Machine-learning estimates, not calculations

- zinc-blende CdTe, F_Te + V_Te complex in charge state -1: surrogate r2SCAN rate-limiting migration barrier 1.69 eV
- rhombohedral LaAlO3, interstitial Se atom with charge +2: estimated r2SCAN rate-limiting migration barrier 1.64 eV
- ZrO2, mobile interstitial W, q = +1, monoclinic: ML-estimated r2SCAN kinetic barrier to long-range diffusion 2.86 eV
- HfO2 [Pca21], Br migration by the vacancy mechanism, polar orthorhombic, on O's site, paired with a vacancy of O, charge +1: ML-predicted r2SCAN diffusion barrier 2.87 eV
- GeO2, Fe in interstitial configuration [+3], rutile: estimated HSE06 migration barrier 0.84 eV
- MgO [Fm-3m], Co interstitial in charge state +3, rock-salt: surrogate r2SCAN long-range migration barrier 0.84 eV
- fluorite-type CoSi2, Re_Si-V_Si pair: ML-r2SCAN kinetic barrier to long-range diffusion 2.24 eV
- ZnSe [F-43m], F_i carrying total charge +1, zinc-blende: ML-HSE06 migration barrier 1.67 eV